# Approximate values from a learned model (not calculations)

formula	symmetry	system	method	result
Au$_{3}$Cu deposited on InGaAs$_{2}$ (001)	-	-	ML-r²SCAN	interface energy 0.6 J/m2
SnTi$_{4}$Te$_{3}$	P6$_{3}$/mmc	-	ML-r²SCAN	shear modulus G 47 GPa
Lu on diamond(110)	-	-	ML-r²SCAN	interface energy 2.5 J/m2
Hf$_{2}$ZnPbO$_{6}$	C2/c	-	ML-r²SCAN	valence-band hole effective mass 2.2 mₑ
Sr3Y(CN2)2F5	Cm	Sr migration by the interstitial mechanism, charge: 2, path: the easiest	ML-HSE06 on a learned potential's paths	diffusion barrier 0.9 eV
NbBe$_{6}$Ti$_{9}$C$_{10}$ (001) surface	P$\bar{1}$	-	ML-r²SCAN	surface energy σ 2.0 J/m2
1L PtTe$_{2}$ in contact with CoSi$_{2}$ (110)	-	-	ML-r2SCAN+rVV10	energy per unit area to separate the interface into unrelaxed slabs 1.2 J/m2
Fe$_{3}$YBa$_{2}$O$_{8}$	P4/mmm	-	ML-r2SCAN+U and HSE06	ε$_{∞}$ 4.9